ML-r²SCAN with HSE06's shift predicts that amorphous Sn86As8Zr6 oxide (remark: a learned potential made the glass; this method failed a lab check) has a predicted optical band gap E$_{g}$ from the Tauc plot of 2.5 eV. ML-r²SCAN with HSE06's shift gives Ta$_{2}$O$_{5}$-SiO$_{2}$ glass (40 mol% SiO$_{2}$, balance Ta$_{2}$O$_{5}$) (remark: a learned potential made the glass; this method failed a lab check) a predicted optical band gap E$_{g}$ from the Tauc plot of 4.8 eV. ML-r²SCAN with HSE06's shift predicts that Ga$_{2}$O$_{3}$-Al$_{2}$O$_{3}$-HfO$_{2}$-Bi$_{2}$O$_{3}$ glass (21.4 mol% HfO$_{2}$, 18.7 mol% Al$_{2}$O$_{3}$ and 1.8 mol% Bi$_{2}$O$_{3}$, balance Ga$_{2}$O$_{3}$) (remark: a learned potential made the glass; this method failed a lab check) has a predicted optical band gap E$_{g}$ from the Tauc plot of 4.1 eV. ML-r²SCAN with HSE06's shift gives amorphous Sb42Te38S20 (remark: a learned potential made the glass; this method failed a lab check) a predicted optical band gap E$_{g}$ from the Tauc plot of 0.8 eV. ML-r²SCAN with HSE06's shift predicts that HfO$_{2}$-ZnO glass (32 mol% ZnO, balance HfO$_{2}$) (remark: a learned potential made the glass; this method failed a lab check) has a predicted optical band gap E$_{g}$ from the Tauc plot of 5.0 eV. ML-r²SCAN with HSE06's shift gives SnO$_{2}$-Ta$_{2}$O$_{5}$-TeO$_{2}$ glass (22.9 mol% TeO$_{2}$ and 20.5 mol% Ta$_{2}$O$_{5}$, balance SnO$_{2}$) (remark: a learned potential made the glass; this method failed a lab check) a predicted optical band gap E$_{g}$ from the Tauc plot of 3.8 eV. ML-r²SCAN with HSE06's shift gives Al$_{0.55}$Zr$_{0.26}$Si$_{0.19}$O$_{0.76}$N$_{0.65}$ glass (remark: a learned potential made the glass; this method failed a lab check) a predicted optical band gap E$_{g}$ from the Tauc plot of 3.8 eV. ML-r²SCAN with HSE06's shift gives amorphous Si40Sn34Lu19In7 oxide (remark: a learned potential made the glass; this method failed a lab check) a predicted optical band gap E$_{g}$ from the Tauc plot of 3.8 eV. ML-r²SCAN with HSE06's shift predicts that amorphous Si59K22Al19 oxide (remark: a learned potential made the glass; this method failed a lab check) has a predicted optical band gap E$_{g}$ from the Tauc plot of 6.4 eV. ML-r²SCAN with HSE06's shift predicts that amorphous B57Zn30Ge13 oxide (remark: a learned potential made the glass; this method failed a lab check) has a predicted optical band gap E$_{g}$ from the Tauc plot of 4.9 eV. ML-r²SCAN with HSE06's shift predicts that Se$_{40}$Te$_{33}$B$_{27}$ glass (remark: a learned potential made the glass; this method failed a lab check) has a predicted optical band gap E$_{g}$ from the Tauc plot of 1.3 eV. ML-r²SCAN with HSE06's shift predicts that Ge$_{48}$S$_{27}$Te$_{20}$Se$_{5}$ glass (remark: a learned potential made the glass; this method failed a lab check) has a predicted optical band gap E$_{g}$ from the Tauc plot of 0.7 eV. ML-r²SCAN with HSE06's shift gives ZnO-GeO$_{2}$-Ga$_{2}$O$_{3}$-WO$_{3}$ glass (28.1 mol% GeO$_{2}$, 13.5 mol% WO$_{3}$ and 12.4 mol% Ga$_{2}$O$_{3}$, balance ZnO) (remark: a learned potential made the glass; this method failed a lab check) a predicted optical band gap E$_{g}$ from the Tauc plot of 3.9 eV. ML-r²SCAN with HSE06's shift gives ZrO$_{2}$-HfO$_{2}$-TiO$_{2}$ glass (18 mol% HfO$_{2}$ and 7 mol% TiO$_{2}$, balance ZrO$_{2}$) (remark: a learned potential made the glass; this method failed a lab check) a predicted optical band gap E$_{g}$ from the Tauc plot of 4.6 eV. ML-r²SCAN with HSE06's shift gives Si$_{0.73}$Y$_{0.23}$Zr$_{0.04}$O$_{0.33}$N$_{1.04}$ glass (remark: a learned potential made the glass; this method failed a lab check) a predicted optical band gap E$_{g}$ from the Tauc plot of 3.9 eV. ML-r²SCAN with HSE06's shift gives SnO$_{0.53}$N$_{0.98}$ glass (remark: a learned potential made the glass; this method failed a lab check) a predicted optical band gap E$_{g}$ from the Tauc plot of 1.5 eV. ML-r²SCAN with HSE06's shift predicts that Ta$_{2}$O$_{5}$-TiO$_{2}$-GeO$_{2}$-Nb$_{2}$O$_{5}$ glass (31.1 mol% GeO$_{2}$, 26.4 mol% Ta$_{2}$O$_{5}$ and 8.8 mol% Nb$_{2}$O$_{5}$, balance TiO$_{2}$) (remark: a learned potential made the glass; this method failed a lab check) has a predicted optical band gap E$_{g}$ from the Tauc plot of 4.4 eV. ML-r²SCAN with HSE06's shift gives Zr$_{0.56}$Lu$_{0.24}$Y$_{0.11}$Al$_{0.09}$O$_{1.04}$N$_{0.49}$ glass (remark: a learned potential made the glass; this method failed a lab check) a predicted optical band gap E$_{g}$ from the Tauc plot of 3.5 eV. ML-r²SCAN with HSE06's shift gives Al$_{2}$O$_{3}$-TiO$_{2}$-SiO$_{2}$ glass (26.8 mol% TiO$_{2}$ and 15.7 mol% SiO$_{2}$, balance Al$_{2}$O$_{3}$) (remark: a learned potential made the glass; this method failed a lab check) a predicted optical band gap E$_{g}$ from the Tauc plot of 4.4 eV. ML-r²SCAN with HSE06's shift predicts that Si$_{59}$Te$_{41}$ glass (remark: a learned potential made the glass; this method failed a lab check) has a predicted optical band gap E$_{g}$ from the Tauc plot of 1.1 eV. ML-r²SCAN with HSE06's shift gives La$_{2}$O$_{3}$-Al$_{2}$O$_{3}$-TiO$_{2}$ glass (33.3 mol% TiO$_{2}$ and 20 mol% Al$_{2}$O$_{3}$, balance La$_{2}$O$_{3}$) (remark: a learned potential made the glass; this method failed a lab check) a predicted optical band gap E$_{g}$ from the Tauc plot of 4.8 eV. ML-r²SCAN with HSE06's shift predicts that Se$_{58}$Ga$_{30}$Ge$_{8}$Te$_{4}$ glass (remark: a learned potential made the glass; this method failed a lab check) has a predicted optical band gap E$_{g}$ from the Tauc plot of 1.5 eV. ML-r²SCAN with HSE06's shift gives Zr$_{0.8}$Si$_{0.2}$O$_{2}$ glass (remark: a learned potential made the glass; this method failed a lab check) a predicted optical band gap E$_{g}$ from the Tauc plot of 5.2 eV. ML-r²SCAN with HSE06's shift gives La$_{0.67}$Zr$_{0.33}$O$_{1.01}$N$_{0.43}$ glass (remark: a learned potential made the glass; this method failed a lab check) a predicted optical band gap E$_{g}$ from the Tauc plot of 3.2 eV. ML-r²SCAN with HSE06's shift predicts that Si$_{0.67}$Al$_{0.23}$B$_{0.1}$O$_{0.73}$N$_{0.73}$ glass (remark: a learned potential made the glass; this method failed a lab check) has a predicted optical band gap E$_{g}$ from the Tauc plot of 5.1 eV. ML-r²SCAN with HSE06's shift predicts that Al$_{2}$O$_{3}$-Ta$_{2}$O$_{5}$-ZrO$_{2}$ glass (31.8 mol% Ta$_{2}$O$_{5}$ and 18.2 mol% ZrO$_{2}$, balance Al$_{2}$O$_{3}$) (remark: a learned potential made the glass; this method failed a lab check) has a predicted optical band gap E$_{g}$ from the Tauc plot of 5.0 eV. ML-r²SCAN with HSE06's shift predicts that amorphous Si39Al38Co23 oxide (remark: a learned potential made the glass; this method failed a lab check) has a predicted optical band gap E$_{g}$ from the Tauc plot of 4.5 eV. ML-r²SCAN with HSE06's shift predicts that amorphous Hf43Al22Y19Si16 oxide (remark: a learned potential made the glass; this method failed a lab check) has a predicted optical band gap E$_{g}$ from the Tauc plot of 5.8 eV. ML-r²SCAN with HSE06's shift gives B$_{2}$O$_{3}$-Lu$_{2}$O$_{3}$-ZrO$_{2}$ glass (14 mol% Lu$_{2}$O$_{3}$ and 13.1 mol% ZrO$_{2}$, balance B$_{2}$O$_{3}$) (remark: a learned potential made the glass; this method failed a lab check) a predicted optical band gap E$_{g}$ from the Tauc plot of 6.1 eV. ML-r²SCAN with HSE06's shift gives amorphous Ta31Bi29Si28Al12 oxide (remark: a learned potential made the glass; this method failed a lab check) a predicted optical band gap E$_{g}$ from the Tauc plot of 4.4 eV. ML-r²SCAN with HSE06's shift predicts that amorphous Sb30Si50S20 (remark: a learned potential made the glass; this method failed a lab check) has a predicted optical band gap E$_{g}$ from the Tauc plot of 0.8 eV. ML-r²SCAN with HSE06's shift predicts that amorphous Ta67Nb22Al11 oxide (remark: a learned potential made the glass; this method failed a lab check) has a predicted optical band gap E$_{g}$ from the Tauc plot of 4.5 eV.